Compound & Symmetry & Theory & Remark & Result \\
\hline
a-Se-Si-Sb-S-Ge (36 at.% Si, 10 at.% Sb, 9 at.% S and 7 at.% Ge, balance Se) & - & ML-r2SCAN+D3 & a learned potential made the glass & formation energy -0.22 eV/atom \\
Hf$_7$TaGa$_8$Pb$_8$ intermetallic & P2/m, no. 10 & ML-r²SCAN & without LO-TO splitting & highest zone-center phonon 218 cm-1 \\